Q: What does ML-r2SCAN meta-GGA give for actinium oxyfluoride (F4̄3m)?
A: The r2SCAN-calculated ε_inf is 3.3.

Q: What does ML-r2SCAN+rVV10 with HSE06 band edges give for Rh (001) on top of corundum-type Al₂O₃ (0001)?
A: The Schottky barrier to the conduction band is 5.4 eV.